Surrogate-model predictions

Task: estimate the ML-predicted r²SCAN+rVV10 result for R-3m As(0001) on R-3m RbYS2(10-14) (remark: this method failed a lab check: work of separation).
Answer: W_sep 0.32 J/m^2